Task: estimate the ML-r2SCAN result for Al1 Au4 La1 (space group F-43m).
Answer: interband ε2 at 1.25 eV 43

Q: What does ML-r2SCAN give for Cd3 Y4 Zn1 (space group P4/mmm)?
A: The interband ε2 at 1.25 eV is 19.

Task: estimate the ML-r2SCAN result for Cu2 Ir2 Sc3 Zr2 (space group Cmcm).
Answer: interband ε2 at 1.25 eV 31

Task: estimate the ML-r2SCAN result for Au2 Hf1 La3 (space group Ibam).
Answer: interband ε2 at 1.25 eV 30

Q: What does ML-r2SCAN+rVV10 give for Rh1 Sr1 (space group R-3m)?
A: The interband ε2 at 1.25 eV is 12.

Task: estimate the ML-r2SCAN result for Ca2 Cu2 Ti1 (space group Immm).
Answer: interband ε2 at 1.25 eV 29

Task: estimate the ML-r2SCAN result for Ba2 Ge1 Pd3 (space group R-3m).
Answer: interband ε2 at 1.25 eV 18

Q: What does ML-r2SCAN give for BaPtZnGe2 (space group P4/nmm)?
A: The interband ε2 at 1.25 eV is 19.

Q: What does ML-r2SCAN give for Ag1 Mg1 Pb2 Zn2 Zr2 (space group R3m)?
A: The interband ε2 at 1.25 eV is 26.

Q: What does ML-r2SCAN give for Ag2 Pt7 Ti3 (space group R-3m)?
A: The interband ε2 at 1.25 eV is 38.

Task: estimate the ML-r2SCAN result for Ge2 Mn1 Re1 (space group Fd-3m).
Answer: interband ε2 at 1.25 eV 26

Task: estimate the ML-r2SCAN result for Ir3 Mg2 Pt4 (space group C2/m).
Answer: interband ε2 at 1.25 eV 53

Task: estimate the ML-r2SCAN result for Dy6 Ga9 Ge13 Pt15 Zn4 (space group P21/m).
Answer: interband ε2 at 1.25 eV 23

Task: estimate the ML-r2SCAN result for Ba1 Ga1 In11 (space group C2/m).
Answer: interband ε2 at 1.25 eV 57

Q: What does ML-r2SCAN give for Ba3 Cr1 N3 (space group P63/m)?
A: The interband ε2 at 1.25 eV is 3.4.

Task: estimate the ML-r2SCAN result for Ba2SrBiO6 (space group Fm-3m).
Answer: interband ε2 at 1.25 eV 0.44

Q: What does ML-r2SCAN give for Cs2 Cu1 V1 (space group Cm)?
A: The interband ε2 at 1.25 eV is 13.

Task: estimate the ML-r2SCAN result for Be1 Co3 Sc2 (space group R-3m).
Answer: interband ε2 at 1.25 eV 34

Task: estimate the ML-r2SCAN result for Ni1 Y1 Zn1 (space group P-62m).
Answer: interband ε2 at 1.25 eV 26

Task: estimate the ML-r2SCAN result for Fe2 Mo1 W3 (space group P4/mmm).
Answer: interband ε2 at 1.25 eV 44

Q: What does ML-r2SCAN give for Ba1 Pd4 Si4 Sr1 (space group Cmcm)?
A: The interband ε2 at 1.25 eV is 20.

Task: estimate the ML-r2SCAN result for Ga3 Rh1 Ru2 (space group Cmmm).
Answer: interband ε2 at 1.25 eV 7

Task: estimate the ML-r2SCAN result for F1 Ni1 Pt3 (space group Cmcm).
Answer: interband ε2 at 1.25 eV 36

Q: What does ML-r2SCAN give for Ga2 Mg7 Pt3 Si5 (space group Fddd)?
A: The interband ε2 at 1.25 eV is 22.